| crystal | functional | remark | estimated Tauc gap [eV] |
|---|---|---|---|
| (HfO2)0.713(SiO2)0.223(Al2O3)0.064 glass | ML-r2SCAN with HSE06's shift | a learned potential made the glass; this method failed a lab check | 5.7 |
| SiO2–ZrO2–TiO2 glass (52 mol% SiO2, 31 mol% ZrO2, 17 mol% TiO2) | ML-r2SCAN with HSE06's shift | a learned potential made the glass; this method failed a lab check | 4.6 |
| Ta49Te51 glass (at.%) | ML-r2SCAN with HSE06's shift | a learned potential made the glass; this method failed a lab check | 1.7 |
| amorphous Hf56Zr31Ta13 oxide | ML-r2SCAN with HSE06's shift | a learned potential made the glass; this method failed a lab check | 5.0 |
| Nb2O5–Ta2O5 glass (54 mol% Nb2O5, 46 mol% Ta2O5) | ML-r2SCAN with HSE06's shift | a learned potential made the glass; this method failed a lab check | 4.3 |
| Si0.74Ba0.2Zr0.06O0.4N0.93 glass | ML-r2SCAN with HSE06's shift | a learned potential made the glass; this method failed a lab check | 3.7 |
| melt-quenched amorphous WTaON (18.8 at.% W, 12 at.% Ta, 34.6 at.% O and 34.6 at.% N) | ML-r2SCAN with HSE06's shift | a learned potential made the glass; this method failed a lab check | 3.0 |
| amorphous Al39Ge19Se32Te10 | ML-r2SCAN with HSE06's shift | a learned potential made the glass; this method failed a lab check | 1.5 |
| (Ta2O5)0.455(Al2O3)0.198(BaO)0.347 glass | ML-r2SCAN with HSE06's shift | a learned potential made the glass; this method failed a lab check | 5.0 |
| HfO2–La2O3–ZnO glass (86 mol% HfO2, 7.5 mol% La2O3, 6.5 mol% ZnO) | ML-r2SCAN with HSE06's shift | a learned potential made the glass; this method failed a lab check | 5.5 |
| amorphous Al83Ni17 oxide | ML-r2SCAN with HSE06's shift | a learned potential made the glass; this method failed a lab check | 4.7 |
| amorphous Zr40Hf37Ti15La8 oxide | ML-r2SCAN with HSE06's shift | a learned potential made the glass; this method failed a lab check | 4.5 |
| Al16Ba6Te56Se22 glass (at.%) | ML-r2SCAN with HSE06's shift | a learned potential made the glass; this method failed a lab check | 0.8 |
| (P2O5)0.55(ZnO)0.45 glass | ML-r2SCAN with HSE06's shift | a learned potential made the glass; this method failed a lab check | 6.1 |
| amorphous Ca60Zr34Ta6 oxide | ML-r2SCAN with HSE06's shift | a learned potential made the glass; this method failed a lab check | 5.2 |
| (HfO2)0.529(Al2O3)0.25(La2O3)0.221 glass | ML-r2SCAN with HSE06's shift | a learned potential made the glass; this method failed a lab check | 5.7 |
| Ge34Se27S39 glass (at.%) | ML-r2SCAN with HSE06's shift | a learned potential made the glass; this method failed a lab check | 1.9 |
| (Al2O3)0.235(ZrO2)0.358(HfO2)0.296(TeO2)0.111 glass | ML-r2SCAN with HSE06's shift | a learned potential made the glass; this method failed a lab check | 4.7 |
| (La2O3)0.397(Y2O3)0.181(Ta2O5)0.147(HfO2)0.276 glass | ML-r2SCAN with HSE06's shift | a learned potential made the glass; this method failed a lab check | 5.2 |
| Zn0.55Hf0.45O0.58N0.58 glass | ML-r2SCAN with HSE06's shift | a learned potential made the glass; this method failed a lab check | 2.9 |
| (B2O3)0.577(Al2O3)0.346(CaO)0.077 glass | ML-r2SCAN with HSE06's shift | a learned potential made the glass; this method failed a lab check | 7.0 |
| SiO2–CaO–La2O3 glass (82.9 mol% SiO2, 13.5 mol% CaO, 3.6 mol% La2O3) | ML-r2SCAN with HSE06's shift | a learned potential made the glass; this method failed a lab check | 6.7 |
| Si56Te44 glass (at.%) | ML-r2SCAN with HSE06's shift | a learned potential made the glass; this method failed a lab check | 1.1 |
| amorphous La41Hf21Y19Zr19 oxide | ML-r2SCAN with HSE06's shift | a learned potential made the glass; this method failed a lab check | 5.3 |